Estimates, from a fitted model

Columns: ML-estimated thermal conductivity [W/(m K)]; ML-estimated average atomic volume [Å^3]
cubic Ni3V3Sb4 [I-43d, cubic], 3.45, 16.90
Zn0.93Mg0.07O, 16.2, 12.07
As4Se9, 1.54, 26.3
SbPSe3, 0.95, 26.3
Ge0.95Mn0.05S, 1.75, 20.9
InAs0.21Sb0.79, 5.8, 32.8
CeCsOTe, 1.19, 32.0
NbZn0.32Si1.68 [Cmcm], 19.9, 14.92
Mn6SrBa2Sb2As4, 1.78, 24.8
Ba0.7Cs0.3Fe2Se3, 1.44, 26.0
Mg2Ge0.33Si0.67, 3.98, 21.4
Cd2Ge, 12.1, 22.7
ZnHg3O2Cl4, 0.60, 22.3
HgGa2GeP4, 5.9, 21.0
cubic yttrium zirconate [Fd-3m, cubic], 2.18, 13.09
boron selenide, 8.7, 22.0